| compound | space group | method | refractive index n (λ = 589 nm) |
|---|---|---|---|
| CaVGa2O8 (calcium vanadium gallium oxide) | Cmmm, no. 65 | ML-r²SCAN+U shifted to the HSE06 gap | 2.52 |
| Co3V2Nb(PO4)6 | P1 | ML-r²SCAN+U shifted to the HSE06 gap | 1.83 |
| CsAlH4 | I41/amd | ML-r²SCAN shifted to the HSE06 gap | 1.65 |
| Sr4Y2Fe6O15 (strontium yttrium iron oxide) | Fmm2, no. 42 | ML-r²SCAN+U shifted to the HSE06 gap | 2.21 |
| Mn16H20NiO10 | P-1, no. 2 | ML-r²SCAN+rVV10 shifted to the HSE06 gap | 2.37 |
| KNa3P6N16 | I-4m2, no. 119 | ML-r²SCAN shifted to the HSE06 gap | 1.87 |
| ScB3S6 | P6_3/m, no. 176 | an ML model of an independent-particle absorption spectrum (r²SCAN, shifted to HSE06's gap) | 2.65 |
| RbCsAu2Se2 (rubidium cesium gold selenide) | Amm2, no. 38 | ML-r²SCAN+rVV10 shifted to the HSE06 gap | 2.34 |
| In2AlAs3 (indium aluminum arsenide) | Cm, no. 8 | ML-r²SCAN+rVV10 shifted to the HSE06 gap | 3.70 |
| LaAl4InGa2Ni3O15 | P2_1/m, no. 11 | ML-r²SCAN shifted to the HSE06 gap+SOC | 1.95 |
| Li2UWO6 (lithium uranium tungsten oxide) | I4/mmm, no. 139 | ML-r²SCAN+U shifted to the HSE06 gap | 2.28 |
| LiMg2AlGeO6 | P-1, no. 2 | ML-r²SCAN shifted to the HSE06 gap | 1.72 |
| Cs2LiFeBi2 | Ibam | ML-r²SCAN+rVV10 shifted to the HSE06 gap | 3.27 |
| Sr3CuPtS6 | C2/c | ML-r²SCAN shifted to the HSE06 gap | 2.75 |
| PbHg2Cl6 (lead mercury chloride) | P-31m, no. 162 | ML-r²SCAN+rVV10 shifted to the HSE06 gap | 2.11 |
| Rb2SnF6 | P-3m1 | ML-r²SCAN shifted to the HSE06 gap | 1.46 |
| SrCaMnMoO6 | F-43m, no. 216 | ML-r²SCAN+U shifted to the HSE06 gap | 2.55 |
| RaZnCo2F8 (radium zinc cobalt fluoride) | Cmmm, no. 65 | ML-r²SCAN+U shifted to the HSE06 gap | 1.54 |
| Rb4SnGe3I4O24 | P1 | ML-r²SCAN shifted to the HSE06 gap | 1.81 |
| ZnAgYF6 (zinc silver yttrium fluoride) | P4_2nm, no. 102 | ML-r²SCAN shifted to the HSE06 gap | 1.52 |
| Ca5PbCl12 | C2/m | ML-r²SCAN+U+rVV10 shifted to the HSE06 gap | 1.77 |
| NaAgIrF6 (sodium silver iridium fluoride) | P-31c, no. 163 | ML-r²SCAN shifted to the HSE06 gap | 1.75 |
| CsNaMgSn intermetallic | Amm2, no. 38 | ML-r²SCAN shifted to the HSE06 gap | 3.48 |
| Sr2Er4Cr2Te10Se | Cmc2_1, no. 36 | ML-r²SCAN+rVV10 shifted to the HSE06 gap | 3.36 |